Values estimated by a neural network for known or invented materials (not simulated directly):

1. Zn₃Se₂S (space group Immm, No. 71): ML-r²SCAN with spin–orbit coupling linear spin-splitting coefficient of the conduction band 0.0000 eV Å
2. Ta3AlFe5Rh3 (space group Immm): ML-r2SCAN bulk modulus B 207 GPa
3. ArSr₃H₂Pb (space group R3m, No. 160): ML-r²SCAN+rVV10 electron density-of-states effective mass 1.34 m_0
4. Cs₃Sn₂AgF₉ (space group P3̄m1, No. 164): ML-r2SCAN cohesive energy per atom 3.82 eV/atom
5. CsHfIO₆ (space group P312, No. 149): ML-r²SCAN with spin–orbit coupling magnitude of the conduction-band spin splitting 0.0 meV
6. Li3VO4 (space group Pnma): ML-r2SCAN binding energy of the electron polaron 385 meV
7. La₅Al₂As (space group I4/mcm, No. 140): ML-r²SCAN+rVV10 electronic density of states at the Fermi level N(EF) 0.81 per eV per atom
8. Na₂HfSe₂S (space group C2/m, No. 12), interstitial hydrogen: ML-r²SCAN+rVV10 with HSE06 band edges (remark: further charges may be stable) (0/+) thermodynamic transition level below the conduction band edge 0.50 eV